{"formula": "Sr2SnTe2S2", "sg": "Ama2, No. 40", "xc": "ML-r2SCAN+rVV10", "average volume per atom [Å3/atom]": 31.2}
{"formula": "Cd4SiTe4PdSe4", "sg": "P-1, No. 2", "xc": "ML-r2SCAN+rVV10", "average volume per atom [Å3/atom]": 28.5}
{"formula": "ErBiO3", "sg": "Ibca, No. 73", "xc": "ML-SCAN", "average volume per atom [Å3/atom]": 15.6}
{"formula": "barium zinc oxysulfide (BaZnOS)", "sg": "Pca21, No. 29", "xc": "ML-DFT-r2SCAN", "average volume per atom [Å3/atom]": 21.4}